Estimated by a model fitted to DFT

1. AlN, Sc hopping between interstitial positions, charge state +1: estimated r2SCAN migration barrier 1.9 eV
2. ZnO, H_i–Mn_i pair: surrogate HSE06 binding energy E_b for E_F at midgap (positive means attraction) -0.46 eV
3. Si, Ge_Si–Pd_Si pair: surrogate HSE06 (remark: shallow levels aren't counted) charge-state transition level (+1/0) referenced to the VBM 0.32 eV
4. GaN, Cd_Ga–Ni_i pair: estimated HSE06 binding energy E_b for Cd_Ga (q = -1) + Ni_i (q = +1) → (Cd_Ga-Ni_i) (q = 0) (positive means attraction) 0.85 eV
5. beta-Si3N4, Va_N–Va_N pair: estimated HSE06 binding energy E_b for neutral defects (positive means attraction) 1.67 eV
6. cuprite Cu2O, Ga_Cu–Sn_Cu pair: ML-predicted HSE06 (remark: shallow levels aren't counted) charge-state transition level (+2/+1) referenced to the VBM 0.68 eV
7. InP, I hopping between interstitial positions, charge state -1: estimated r2SCAN migration barrier 0.93 eV
8. anatase TiO2, Ba_Ti–Nb_Ti pair: ML-estimated HSE06 (remark: shallow levels aren't counted) charge-state transition level (+2/+1) referenced to the VBM 0.86 eV
9. monoclinic HfO2 (space group P21/c), P on Hf's site next to S on O's site: ML-estimated HSE06 binding energy E_b for P_Hf (q = -1) + S_O (q = 0) → (P_Hf-S_O) (q = -1) (positive means attraction) 1.41 eV
10. corundum Al2O3 (space group R-3c, no. 167), I hopping between interstitial positions, charge state -1: ML-estimated r2SCAN migration barrier 1.62 eV
11. α-SnO (space group P4/nmm, no. 129), F_O–P_O pair: ML-estimated HSE06 binding energy E_b for F_O (q = +1) + P_O (q = -1) → (F_O-P_O) (q = 0) (positive means attraction) 0.36 eV
12. bixbyite In2O3 (space group Ia-3), Mg on In's site next to Y on In's site: ML-HSE06 binding energy E_b for Mg_In (q = +1) + Y_In (q = 0) → (Mg_In-Y_In) (q = +1) (positive means attraction) 0.21 eV